Surrogate-model predictions

fcc Au(100)/cubic BeSe(110) was studied in surrogate r²SCAN+rVV10 (remark: this method failed a lab check: work of separation), where its work of separation W$_{sep}$ equals 0.8 J m-2. Within surrogate r²SCAN+rVV10, cubic CoSi$_2$(111)/cubic Fe$_4$N(100) is found to have a work of separation W$_{sep}$ of 4.2 J m-2. I4/mmm Pt2Si(100) on I4/mcm Ta2Si(101) was studied in surrogate r²SCAN+rVV10, where its work of separation W$_{sep}$ equals 4 J m-2. Within surrogate r²SCAN+rVV10, Pnma Ru2Si(001) on Fm-3m AcH2(111) is found to have a work of separation W$_{sep}$ of 2.4 J m-2. Within surrogate r²SCAN+rVV10, trigonal SrMg$_2$N$_2$(0001)/cubic BN(100) is found to have a work of separation W$_{sep}$ of 2.7 J m-2. Within surrogate r²SCAN+rVV10, cubic Fe$_4$N(100)/cubic LaSn$_3$(100) is found to have a work of separation W$_{sep}$ of 3.1 J m-2. C49 ZrSi$_2$(010)/pyrochlore Bi$_2$Ru$_2$O$_7$(100) was studied in surrogate r²SCAN+rVV10, where its work of separation W$_{sep}$ equals 3.6 J m-2. Within surrogate r²SCAN+rVV10, tetragonal Sr$_4$P$_2$O(001)/orthorhombic SrCaGe(100) is found to have a work of separation W$_{sep}$ of 1.2 J m-2.